Properties predicted by machine learning for real and hypothetical materials:

Within ML-r2SCAN meta-GGA, amorphous H53Si10Ta18B19 at 2.153 g/cm³ (remark: a learned potential made the glass) is found to have a static relative permittivity of 14.2.

amorphous silicon boron phosphorus oxide (B/(Si+B+P) = 0.26, P/(Si+B+P) = 0.05) was studied in ML-r2SCAN meta-GGA (remark: a learned potential made the glass), where its static relative permittivity equals 3.69.

Within ML-r2SCAN meta-GGA, amorphous zinc tin aluminum oxide (Sn/(Zn+Sn+Al) = 0.29, Al/(Zn+Sn+Al) = 0.1) (remark: a learned potential made the glass) is found to have a static relative permittivity of 13.6.

Within ML-r2SCAN meta-GGA, amorphous Zn59Sb41 oxide (remark: a learned potential made the glass) is found to have a static relative permittivity of 14.7.

amorphous Ta44Al33Ni23 oxide was studied in ML-r2SCAN meta-GGA (remark: a learned potential made the glass), where its static relative permittivity equals 13.5.

Within ML-r2SCAN meta-GGA, a-Sb-S-Se-K (32 at.% S, 23 at.% Se and 9 at.% K, balance Sb) (remark: a learned potential made the glass) is found to have a static relative permittivity of 22.0.

amorphous zinc tungsten germanium silicon oxide (W/(Zn+W+Ge+Si) = 0.27, Ge/(Zn+W+Ge+Si) = 0.12, Si/(Zn+W+Ge+Si) = 0.11) was studied in ML-r2SCAN meta-GGA (remark: a learned potential made the glass), where its static relative permittivity equals 10.2.

Within ML-r2SCAN meta-GGA, amorphous In40Sn20Hf21Ga19 oxide (remark: a learned potential made the glass) is found to have a static relative permittivity of 15.7.

amorphous Ba49Si32Ta19 oxide was studied in ML-r2SCAN meta-GGA (remark: a learned potential made the glass), where its static relative permittivity equals 12.0.

Within ML-r2SCAN meta-GGA, amorphous hafnium gallium oxide (Ga/(Hf+Ga) = 0.36) (remark: a learned potential made the glass) is found to have a static relative permittivity of 16.3.

Within ML-r2SCAN meta-GGA, amorphous zirconium aluminum boron bismuth oxide (Al/(Zr+Al+B+Bi) = 0.12, B/(Zr+Al+B+Bi) = 0.12, Bi/(Zr+Al+B+Bi) = 0.07) (remark: a learned potential made the glass) is found to have a static relative permittivity of 20.1.

amorphous Sr72Si28 oxynitride with 40% N was studied in ML-r2SCAN meta-GGA (remark: a learned potential made the glass), where its static relative permittivity equals 14.1.

Within ML-r2SCAN meta-GGA, a-IGTO (Ga:Sn:In = 47:41:12) (remark: a learned potential made the glass) is found to have a static relative permittivity of 13.6.

amorphous tantalum bismuth silicon oxide (Bi/(Ta+Bi+Si) = 0.36, Si/(Ta+Bi+Si) = 0.16) was studied in ML-r2SCAN meta-GGA (remark: a learned potential made the glass), where its static relative permittivity equals 19.3.

Within ML-r2SCAN meta-GGA, amorphous indium hafnium gallium oxide (Hf/(In+Hf+Ga) = 0.21, Ga/(In+Hf+Ga) = 0.04) (remark: a learned potential made the glass) is found to have a static relative permittivity of 17.0.

amorphous zirconium aluminum oxide (Zr0.96Al0.04O1.98) was studied in ML-r2SCAN meta-GGA (remark: a learned potential made the glass), where its static relative permittivity equals 23.7.

a-Se-Ge-Si (25 at.% Ge and 14 at.% Si, balance Se) was studied in ML-r2SCAN meta-GGA (remark: a learned potential made the glass), where its static relative permittivity equals 10.2.

Within ML-r2SCAN meta-GGA, a-Se-As-S (27 at.% As and 20 at.% S, balance Se) (remark: a learned potential made the glass) is found to have a static relative permittivity of 9.3.

amorphous Sb61Se39 was studied in ML-r2SCAN meta-GGA (remark: a learned potential made the glass), where its static relative permittivity equals 38.8.

amorphous Al85Co8Hf7 oxide was studied in ML-r2SCAN meta-GGA (remark: a learned potential made the glass), where its static relative permittivity equals 9.7.

Within ML-r2SCAN meta-GGA, amorphous Li65Zr27Sn8 oxide (remark: a learned potential made the glass) is found to have a static relative permittivity of 14.4.

amorphous Zn32Ge24Al23In21 oxide was studied in ML-r2SCAN meta-GGA (remark: a learned potential made the glass), where its static relative permittivity equals 11.3.

amorphous silicon gallium oxide (Si0.94Ga0.06O1.97) was studied in ML-r2SCAN meta-GGA (remark: a learned potential made the glass), where its static relative permittivity equals 3.95.

amorphous Si79Zn21 oxide was studied in ML-r2SCAN meta-GGA (remark: a learned potential made the glass), where its static relative permittivity equals 4.94.

Within ML-r2SCAN meta-GGA, amorphous Bi17Sb17Te44Se22 (remark: a learned potential made the glass) is found to have a static relative permittivity of 38.2.

Within ML-r2SCAN meta-GGA, a-Te-Ge-Si-Se (22 at.% Ge, 15 at.% Si and 5 at.% Se, balance Te) (remark: a learned potential made the glass) is found to have a static relative permittivity of 16.5.

amorphous Ge69Te24Se7 was studied in ML-r2SCAN meta-GGA (remark: a learned potential made the glass), where its static relative permittivity equals 26.0.

amorphous boron barium oxide (B0.89Ba0.11O1.445) was studied in ML-r2SCAN meta-GGA (remark: a learned potential made the glass), where its static relative permittivity equals 5.36.

a-Ga-Se-Sb (33 at.% Se and 17 at.% Sb, balance Ga) was studied in ML-r2SCAN meta-GGA (remark: a learned potential made the glass), where its static relative permittivity equals 18.3.

amorphous tungsten yttrium tin oxide (Y/(W+Y+Sn) = 0.2, Sn/(W+Y+Sn) = 0.05) was studied in ML-r2SCAN meta-GGA (remark: a learned potential made the glass), where its static relative permittivity equals 10.8.

amorphous tantalum hafnium aluminum oxide (Hf/(Ta+Hf+Al) = 0.29, Al/(Ta+Hf+Al) = 0.2) was studied in ML-r2SCAN meta-GGA (remark: a learned potential made the glass), where its static relative permittivity equals 16.0.

amorphous Zn70Ni16Si14 oxide was studied in ML-r2SCAN meta-GGA (remark: a learned potential made the glass), where its static relative permittivity equals 11.1.